Approximate values from a learned model for known or invented materials (not calculations)

When RhO2 on AlGaN2(0001) is calculated with ML-r2SCAN with HSE06 band edges (remark: this method failed a lab check), the Schottky barrier Φ<sub>n</sub> is 1.84 eV.

We ran ML-r2SCAN+rVV10 on AgNbGeS<sub>4</sub> in Pmma, no. 51 and found that its predicted band gap is 0.00 eV.

We ran ML-r2SCAN+rVV10 on a trigonal CuScS<sub>2</sub>(11-20)/rhombohedral LaOF(0001) stack (remark: this method failed a lab check) and found that its work of separation is 0.84 J/m².

When a (0 1 2)-oriented surface of FeMnB<sub>2</sub> (iron manganese boride) in P2<sub>1</sub>/m, no. 11 is calculated with ML-DFT (r2SCAN), the surface energy γ is 2.33 J/m².

We ran ML-r2SCAN+rVV10 on GeSb<sub>2</sub>Se<sub>2</sub>O<sub>12</sub> in R32, no. 155 and found that its G-modulus is 31.8 GPa.

When amorphous Si68Au32 oxide is calculated with ML-DFT (r2SCAN) (remark: a learned potential made the glass), the formation energy is -2.44 eV atom⁻¹.

We ran ML-DFT (r2SCAN) on Ca10Fe6Cu5Pt9 in P-6 and found that its predicted band gap is 0.00 eV.

We ran ML-DFT (r2SCAN) on AlIn<sub>2</sub>SbOs(01-18) in R3m, no. 160 and found that its work function φ is 4.30 eV.